| Crystal | Functional | Remark | Electron barrier height [eV] |
|---|---|---|---|
| CoSi2 (110) on top of MgNb2O6 (010) | ML-r²SCAN+rVV10 with HSE06 band edges | this method failed a lab check | 1.02 |
| Fm-3m TaN(100) on R-3c AlF3(10-11) | ML-r²SCAN+rVV10 with HSE06 band edges | this method failed a lab check | 2.78 |
| PtCoO2 (0001) on top of Bi2Te3 (0001) | ML-r²SCAN+rVV10 with HSE06 band edges | this method failed a lab check | -0.66 |
| P63/mmc Zr3Al3C5(0001) on P4mm PbZrO3(100) | ML-r²SCAN+rVV10 with HSE06 band edges | this method failed a lab check | 0.24 |
| TbHg (110) on top of SrHBr (001) | ML-r²SCAN+rVV10 with HSE06 band edges | this method failed a lab check; 4f levels left out | 0.94 |
| Ta5N6 (0001) on top of SnO2 (101), coincidence cell 2 | ML-r²SCAN+rVV10 with HSE06 band edges | this method failed a lab check | -0.34 |
| Au (111) on top of CuAlS2 (110) | ML-r²SCAN+rVV10 with HSE06 band edges | this method failed a lab check | 1.91 |
| WN (0001) on top of orthorhombic BiVO4 (010) | ML-r²SCAN+rVV10 with HSE06 band edges | this method failed a lab check | 0.50 |